Estimated by a model fitted to DFT

Q: What does estimated r2SCAN+rVV10 give for UO3(100) with a Co2FeAl(100) overlayer (remark: this method failed a lab check: work of separation)?
A: The work of separation (WoS) is 2.2 J m⁻².

Q: What does estimated r2SCAN+rVV10 give for MgI2(0001) with a WC(11-20) overlayer (remark: this method failed a lab check: work of separation)?
A: The work of separation (WoS) is 0.4 J m⁻².